Machine-learning estimates, not calculations

{"compound": "InP (indium monophosphide)", "system": "pair made of In-site B and a F interstitial defect", "method": "ML-predicted HSE06", "binding energy of the complex for B_In^× + F_i′ -> (B_In-F_i)′ (positive = bound) [eV]": 0.1}
{"compound": "β-gallium sesquioxide", "space_group": "C2/m", "system": "pair made of Ga-site Re and Ga-site Zr", "method": "surrogate HSE06", "binding energy of the complex for Re_Ga^• + Zr_Ga^• -> (Re_Ga-Zr_Ga)^•• (positive = bound) [eV]": -0.28}
{"compound": "GaAs (gallium monoarsenide)", "system": "pair made of Ga-site Ge and Ga-site Si", "method": "ML-HSE06", "binding energy of the complex for p-type limit, E_F = E_v (positive = bound) [eV]": -0.29}
{"compound": "3C-carborundum", "system": "pair made of Si-site B and Si-site S", "method": "estimated HSE06", "binding energy of the complex for B_Si′ + S_Si^•• -> (B_Si-S_Si)^• (positive = bound) [eV]": 1.12}
{"compound": "α-quartz silicon(IV) oxide", "system": "pair made of O-site P and a Na interstitial defect", "method": "ML-HSE06", "binding energy of the complex for E_F = E_v + E_g/2 (positive = bound) [eV]": 1.19}
{"compound": "AlN (aluminium nitride)", "system": "pair made of Al-site Ca and Al-site Sn", "method": "ML-predicted HSE06", "binding energy of the complex for n-type limit, E_F = E_c (positive = bound) [eV]": -0.23}
{"compound": "GaP (gallium monophosphide)", "system": "pair made of Ga-site Mg and Ga-site Y", "method": "surrogate HSE06", "binding energy of the complex for Mg_Ga′ + Y_Ga^× -> (Mg_Ga-Y_Ga)′ (positive = bound) [eV]": 0}
{"compound": "monoclinic hafnium(IV) oxide", "space_group": "P21/c", "system": "pair made of Hf-site B and O-site S", "method": "surrogate HSE06", "binding energy of the complex for B_Hf′′′ + S_O^× -> (B_Hf-S_O)′′′ (positive = bound) [eV]": 1.8}